Approximate values: calculated results with some random noise added.

The segregation energy from bulk Ge that approximate HSE06 assigns to interstitial fluorine at the interface of GaAs grown on (110)-oriented germanium (impurity sheet density 1.46×10¹⁴ cm⁻²) is about -0.29 eV.
At the approximate HSE06 level, the E$_{seg}$ (relative to bulk In$_{0.5}$Al$_{0.5}$As) for Mg in place of Al, Ga or In at the interface of In0.5Al0.5As on In0.5Ga0.5As(001) (1.44×10¹⁴ per cm²) is -0.14 eV.
The short answer is that the approximate HSE06 E$_{seg}$ (relative to bulk In$_{0.5}$Ga$_{0.5}$As) for Fe in place of Al, Ga or In at the interface of In0.5Al0.5As on In0.5Ga0.5As(001) (1.44×10¹⁴ per cm²) is about 0.09 eV.
For Be in place of Ga or In at the interface of In0.25Ga0.75As on GaAs(001) (1.56×10¹⁴ per cm²), approximate r2SCAN gives the E$_{seg}$ (relative to bulk GaAs) as -0.1 eV.
The approximate HSE06 value of the E$_{seg}$ (relative to bulk GaAs) for Al in place of Ga or In at the interface of In0.5Ga0.5P on GaAs(001) (1.56×10¹⁴ per cm²) is -0.1 eV.
The value we adopt for the approximate r2SCAN segregation energy from bulk Ge of substitutional Zn on Ge or Si sites at the Si$_{0.5}$Ge$_{0.5}$/Ge(001) interface (impurity sheet density 0.78×10¹⁴ cm⁻²) (remark: the alloy is an ordered stand-in) is 0.1 eV.
The entry for the Al$_{0.5}$Ga$_{0.5}$As/GaAs(001) heterojunction with an interfacial Te_As defect (impurity sheet density 0.78×10¹⁴ cm⁻²) records the approximate r2SCAN E$_{seg}$ (relative to bulk Al$_{0.5}$Ga$_{0.5}$As) as -0.05 eV.
